Estimated by a model fitted to DFT

* quartz (silicon dioxide) in P3_221, Ag–Fe complex (Ag_Si–Fe_Si): surrogate HSE06 hybrid DFT (remark: shallow levels aren't counted) (-3/-4) level relative to the valence band maximum 5.28 eV
* beta-Ga2O3 in C2/m, Zr on Ga's site next to interstitial F: ML-estimated HSE06 hybrid DFT binding energy for neutral defects (isolated defects minus complex) 3.81 eV
* metallic rhodium, vacancy-assisted diffusion of substitutional Ag on Rh sites: ML-predicted r2SCAN meta-GGA migration barrier 1.86 eV
* elemental silicon, Ag–F complex (Ag_Si–F_i): ML-estimated HSE06 hybrid DFT (remark: shallow levels aren't counted) (0/-1) level relative to the valence band maximum 0.84 eV
* monoclinic hafnium dioxide, Cu–Cu complex (Cu_i–Cu_i): ML-predicted HSE06 hybrid DFT binding energy for neutral defects (isolated defects minus complex) 1.31 eV
* gallium(III) nitride, P–Ni complex (P_N–Ni_i): ML-predicted HSE06 hybrid DFT (remark: shallow levels aren't counted) (+1/0) level's depth below the conduction band minimum 1.33 eV
* orthorhombic disilicon dinitride oxide, diffusion of interstitial Ta, +1 charge state: ML-estimated HSE06 hybrid DFT migration barrier 0.88 eV
* ZrO2 in P42/nmc, C migration by the vacancy mechanism, tetragonal, on O's site, paired with a vacancy of O, charge 0: ML-r2SCAN meta-GGA migration barrier 1.44 eV